Surrogate-model predictions

With ML-estimated r2SCAN+rVV10, we obtain for Sr₂Ru₃O₁₀(100) on Pt₂Ge(101̄0) an ideal work of separation (W_sep) of 1.5 J/m^2. With ML-estimated r2SCAN+rVV10, we obtain for lanthanum monotelluride (100) on copper(II) sulfide (0001) an ideal work of separation (W_sep) of 2.3 J/m^2. Calculations on I4/mmm TiAl3(101) on Cmcm FeAl6(001) with ML-estimated r2SCAN+rVV10 yield an ideal work of separation (W_sep) of 3.2 J/m^2. With ML-estimated r2SCAN+rVV10, we obtain for a rhodium(001)/palladium silicide (101̄1) (Fe2P type) stack (remark: this method has passed no lab check, and failed one on pairs that react) a separation work of 3.8 J/m^2.